{"compound": "a-Se-Si (21 at.% Si, balance Se)", "method": "ML-r2SCAN+D3", "remark": "a learned potential made the glass", "formation energy [eV/atom]": -0.22}
{"compound": "Cu3Au (111) on top of tetragonal zirconia-type ZrO2 (001)", "method": "ML-r2SCAN+rVV10 with HSE06 band edges", "electron barrier [eV]": 1.23}